These calculated values have been blurred a little, so none is exact

Q: What does approximate HSE06 give for C on O's site next to Sr on Hf's site in monoclinic HfO2?
A: The energy gain upon C_O(+4) + Sr_Hf(-2) → C_O–Sr_Hf(+2) is 2.76 eV.